Estimates for ideal, clean interfaces

Im-3m Li(110) on P63/mmc NiSb(0001) by estimated r²SCAN+rVV10 => interfacial work of separation 2.32 J m-2